{"compound": "monoclinic Sr2Cu2Ag2RuF15", "space_group": "C2/c", "method": "ML-r²SCAN", "electronic dielectric constant": 3.97}
{"compound": "triclinic C17H14S", "space_group": "P-1", "method": "ML-r2SCAN+rVV10", "predicted bandgap [eV]": 2.49}
{"compound": "InAlP (In fraction 0.9375)/InGaP (In fraction 0.375) heterojunction, pseudomorphic on InAs(001)", "method": "ML-HSE06 + spin-orbit coupling", "remark": "this method failed a lab check", "CBO (second layer relative to the first layer) [eV]": -0.01}
{"compound": "TiO2(100) (P42/mnm) with a CrSBr(001) overlayer", "method": "ML-r2SCAN+rVV10 with HSE06 band edges", "VBO (film relative to the substrate) [eV]": 1.28}
{"compound": "amorphous B0.6Hf0.4O1.7 on a GaN substrate", "method": "ML-r2SCAN with hybrid band edges", "remark": "a learned potential made the glass; this method failed a lab check", "conduction-edge offset (insulator minus the semiconductor) [eV]": 3.12}
{"compound": "cubic ScCoNiIn intermetallic", "space_group": "F-43m", "method": "ML-r²SCAN", "bulk modulus K [GPa]": 124}
{"compound": "orthorhombic Pd5Rh6Sn intermetallic", "space_group": "Immm", "method": "ML-r²SCAN", "formation energy [eV atom⁻¹]": -0.04}
{"compound": "monoclinic Rb2Ti(NO)Cl5·2H2O", "space_group": "P21/c", "system": "rubidium diffusion via vacancies, ion charge: 1, path: the easiest", "method": "ML-HSE06 on a learned potential's paths", "migration energy [eV]": 0.46}
{"compound": "ZrN in contact with SiGe(001)", "method": "ML-r²SCAN", "interfacial energy σ [J m-2]": 1.60}
{"compound": "cubic Hf2CuGa3 intermetallic", "space_group": "Pm-3m", "method": "ML-r²SCAN", "bulk modulus K [GPa]": 131}
{"compound": "monoclinic Cd(H2VO2)2", "space_group": "C2/c", "method": "ML-r2SCAN+D4", "remark": "without LO-TO splitting", "highest phonon wavenumber at q = 0 (without LO–TO splitting) [cm⁻¹]": 2699}
{"compound": "VAs2", "space_group": "Cmc21", "system": "(010) surface", "method": "ML-r²SCAN", "surface energy σ [J m-2]": 1.09}
{"compound": "SrSb2O6(11-20) with a Bi2O2Se(103) overlayer", "method": "ML-r2SCAN+rVV10 with HSE06 band edges", "VBO (film relative to the substrate) [eV]": 2.61}
{"compound": "tetragonal Au2ZnInTe4 (gold zinc indium telluride)", "space_group": "I-42m", "method": "ML-r²SCAN", "predicted bandgap [eV]": 0.00}
{"compound": "hexagonal Sr2CoNbO6 (strontium cobalt niobium oxide)", "space_group": "P63/mmc", "method": "ML-r2SCAN+U", "remark": "without LO-TO splitting", "highest phonon wavenumber at q = 0 (without LO–TO splitting) [cm⁻¹]": 879}
{"compound": "F dissolved in Ag at 650 K", "method": "ML-r²SCAN", "ΔG_seg (bulk → GB) [eV]": -0.61}
{"compound": "tetragonal FeCoIn2 intermetallic", "space_group": "P4/mmm", "system": "(111) surface", "method": "ML-r²SCAN", "ΔE_CO* (r2SCAN) [eV]": -1.87}
{"compound": "CsBr(110) covered by ZnSe(100), coincidence cell 2", "method": "ML-r2SCAN+rVV10", "remark": "this method failed a lab check", "work of separation [J m-2]": 0.40}
{"compound": "Im-3m Na(100) on Fm-3m ZrO2(111)", "method": "ML-r2SCAN+rVV10", "remark": "this method failed a lab check", "work of separation [J m-2]": 0.42}
{"compound": "tetragonal PdPt7Bi2P2 (palladium platinum bismuth phosphide)", "space_group": "I4/mmm", "system": "Pd and Pt on each other's sites, charge: 0", "method": "ML-r²SCAN", "formation energy of a close antisite pair [eV]": 0.16}
{"compound": "tetragonal LaNiGe3 (lanthanum nickel germanide)", "space_group": "I4mm", "system": "(103) surface", "method": "an ML model of the study of adsorption in HSE06 (starting from r2SCAN's structures)", "DFT-HSE06 adsorption energy of atomic fluorine [eV]": -1.47}
{"compound": "CaO(100) covered by BaMgF4(010), coincidence cell 2", "method": "ML-r2SCAN+rVV10", "remark": "this method failed a lab check", "work of separation [J m-2]": 0.51}
{"compound": "Fe3Cd/amorphous ZrO2 interface", "method": "ML-r²SCAN", "remark": "a learned potential made the glass; this method failed a lab check", "metal gate effective work function [eV]": 3.97}
{"compound": "Ta(110) bonded to lithiophosphate-type Li3PO4(110)", "method": "ML-r2SCAN+rVV10", "remark": "this method failed a lab check", "work of separation [J m-2]": 0.74}
{"compound": "monoclinic Ra7Ge13Te5Ir6S9", "space_group": "P21/c", "method": "ML-r²SCAN", "bulk modulus K [GPa]": 62}
{"compound": "amorphous aluminum strontium oxide (Sr/(Al+Sr) = 0.42)", "method": "ML-r2SCAN+rVV10", "remark": "a learned potential made the glass", "Young modulus [GPa]": 81}
{"compound": "tetragonal SnNiF6 (tin nickel fluoride)", "space_group": "I4/mmm", "method": "ML-r2SCAN+rVV10", "predicted bandgap [eV]": 2.82}
{"compound": "rhombohedral strontium orthotellurate", "space_group": "R-3", "system": "(0001) surface, from the bulk band edges", "method": "ML-HSE", "E_vac − E_VBM [eV]": 4.67}
{"compound": "ferroelectric orthorhombic HfO2(100) with a Sb2S3(100) overlayer", "method": "ML-r2SCAN+rVV10 with HSE06 band edges", "VBO (film relative to the substrate) [eV]": 2.38}
{"compound": "rhombohedral Ta2Fe3GaAs (tantalum iron gallium arsenide)", "space_group": "R3m", "system": "vacant iron site", "method": "ML-r2SCAN+rVV10 with HSE06 band edges", "remark": "further charges may be stable", "(−/0) acceptor level above the valence band [eV]": 1.03}
{"compound": "triclinic C10H14MgN4O8", "space_group": "P-1", "system": "(010) surface, from the bulk band edges", "method": "ML-HSE", "E_vac − E_VBM [eV]": 6.92}
{"compound": "Pd5In3 in contact with AlGaN2(10-10)", "method": "ML-r²SCAN", "interfacial energy σ [J m-2]": 1.91}